Estimates, from a fitted model

> what's the room-temperature ML-estimated band gap of DyCaFe5O10?
2.4 electron-volts
The ML-estimated Debye temperature θ_D of Ba2Mn18HgAu8 is of order 254 K.
The tabulated ML-estimated mean atomic volume of AgH2NO5 is 11.53 Å³.
Yes — the room-temperature ML-estimated atomic volume of BaYbIn3 is 29.5 Å³.